Surrogate-model predictions

| Compound | Space group | Case | Theory | Pair binding energy (v_Si(-3) + Co_i(0) → v_Si–Co_i(-3)) [eV] |
|---|---|---|---|---|
| 4H-SiC | P63mc | Co atom at an interstitial site beside a V_Si vacancy | surrogate HSE06 | 3.77 |